Estimates for ideal, clean interfaces

cubic MgSe$_{2}$(100)/hexagonal BeO(11$\bar{2}$0) interface
functional: ML-estimated r2SCAN+rVV10
work of separation: 0.43 J/m²